Machine-learning estimates, not calculations

Q: What does surrogate r2SCAN+rVV10 give for the terbium(10-10)/nickel disilicide (110) interface?
A: The work of separation is 3.48 J/m².

Task: estimate the surrogate r2SCAN+rVV10 result for the TbMg(110)/cubic tantalum nitride (100) interface.
Answer: work of separation 2.29 J/m²

Q: What does surrogate r2SCAN+rVV10 give for P63/mmc Ti3Al(20-21) on R-3m Ti5Al2C3(0001)?
A: The work of separation is 4.2 J/m².

Task: estimate the surrogate r2SCAN+rVV10 result for the tantalum carbide (100)/NiSi<sub>3</sub>P<sub>4</sub>(100) interface (remark: this method failed a lab check: work of separation).
Answer: work of separation 1.15 J/m²

Task: estimate the surrogate r2SCAN+rVV10 result for the vanadium(100)/copper(110) interface.
Answer: work of separation 3.53 J/m²

Task: estimate the surrogate r2SCAN+rVV10 result for P42/nmc Nb4O5(101) on I4/mmm In(101).
Answer: work of separation 1.48 J/m²

Task: estimate the surrogate r2SCAN+rVV10 result for the magnesium titanate (0001)/silica(101) (P4<sub>1</sub>2<sub>1</sub>2) interface.
Answer: work of separation 2.31 J/m²

Q: What does surrogate r2SCAN+rVV10 give for the zinc germanium arsenide (100)/copper scandium oxide (11-20) interface?
A: The work of separation is 1.13 J/m².

Task: estimate the surrogate r2SCAN+rVV10 result for P63/mmc NbSe2(0001) on R-3m Bi(0001).
Answer: work of separation 0.52 J/m²

Task: estimate the surrogate r2SCAN+rVV10 result for the interface between aluminum(111) and silicon carbide (110) (zinc blende structure) (remark: this method failed its lab check).
Answer: work of separation 2.59 J/m²

Task: estimate the surrogate r2SCAN+rVV10 result for the YIr<sub>2</sub>(110)/Ca<sub>2</sub>PI(0001) interface (remark: this method failed a lab check: work of separation).
Answer: work of separation 0.7 J/m²

Q: What does surrogate r2SCAN+rVV10 give for P63/mmc Sm(0001) on Pm-3n Nb3Sn(111)?
A: The work of separation is 2.86 J/m².

Q: What does surrogate r2SCAN+rVV10 give for I4/mmm Bi2O2Se(101) on R-3m MgAl2Se4(0001)?
A: The work of separation is 0.27 J/m².

Q: What does surrogate r2SCAN+rVV10 give for P-6m2 MoP(10-10) on Fm-3m PaN(100)?
A: The work of separation is 2.95 J/m².

Task: estimate the surrogate r2SCAN+rVV10 result for the nickel(II) sulfide (02-21)/tantalum diarsenide (20-1) interface.
Answer: work of separation 1.21 J/m²

Task: estimate the surrogate r2SCAN+rVV10 result for the hafnium ditelluride (0001)/palladium monosilicide (101) interface.
Answer: work of separation 0.77 J/m²

Task: estimate the surrogate r2SCAN+rVV10 result for the dysprosium(10-10)/zinc germanium nitride (010) interface (remark: this method failed a lab check: work of separation).
Answer: work of separation 3.15 J/m²

Task: estimate the surrogate r2SCAN+rVV10 result for the indium borate (10-11)/rhodium trifluoride (01-12) interface.
Answer: work of separation 1.15 J/m²

Task: estimate the surrogate r2SCAN+rVV10 result for the interface between sodium(110) and lithium fluoride (001) (rock salt structure) (remark: this method failed a lab check: a work of adhesion's change between two substrates).
Answer: work of separation 0.21 J/m²

Q: What does surrogate r2SCAN+rVV10 give for the TaMoN(001)/cubic germanium telluride (100) interface (remark: this method failed a lab check: work of separation)?
A: The work of separation is 1.55 J/m².

Task: estimate the surrogate r2SCAN+rVV10 result for the neodymium monotelluride (100)/ε-GaSe(0001) interface (remark: this method failed a lab check: work of separation).
Answer: work of separation 0.4 J/m²

Q: What does surrogate r2SCAN+rVV10 give for the dititanium carbide (111)/α-W(111) interface?
A: The work of separation is 4.69 J/m².

Q: What does surrogate r2SCAN+rVV10 give for the Ti<sub>3</sub>InN(100)/lanthanum antimonide (100) interface?
A: The work of separation is 1.49 J/m².

Task: estimate the surrogate r2SCAN+rVV10 result for the NdGa<sub>2</sub>(0001)/tantalum diantimonide (10-1) interface.
Answer: work of separation 2.13 J/m²

Task: estimate the surrogate r2SCAN+rVV10 result for I4/mcm V5Si3(110) on I-42d SiO2(001) (remark: this method failed a lab check: work of separation).
Answer: work of separation 2.48 J/m²

Q: What does surrogate r2SCAN+rVV10 give for the copper monotelluride (001)/Nb<sub>5</sub>Se<sub>4</sub>(100) interface?
A: The work of separation is 0.18 J/m².

Task: estimate the surrogate r2SCAN+rVV10 result for the iridium triphosphide (100)/germanium(100) interface.
Answer: work of separation 1.99 J/m²

Task: estimate the surrogate r2SCAN+rVV10 result for F-43m NiMnSb(111) on P63mc CdSe(0001)A (remark: this method failed a lab check: work of separation).
Answer: work of separation 1.48 J/m²

Task: estimate the surrogate r2SCAN+rVV10 result for I4/mmm Li2CN2(101) on I4/mmm Ca4As2O(001).
Answer: work of separation 0.82 J/m²

Q: What does surrogate r2SCAN+rVV10 give for the Hf<sub>3</sub>AlN(021)/tin monosulfide (100) interface (remark: this method failed a lab check: work of separation)?
A: The work of separation is 2.13 J/m².

Q: What does surrogate r2SCAN+rVV10 give for the TiRe(100)/platinum(111) interface?
A: The work of separation is 5.63 J/m².

Task: estimate the surrogate r2SCAN+rVV10 result for the tungsten carbide (11-20)/tin telluride (111) interface (remark: this method failed a lab check: work of separation).
Answer: work of separation 1.65 J/m²